Calculated results with some random noise added

At the approximate HSE06 level, the Li_i defect directly beside the Sn_Hf substitutional defect in monoclinic HfO2 (P21/c) shows a binding energy (positive if they attract) (between neutral defects) of 1.41 eV.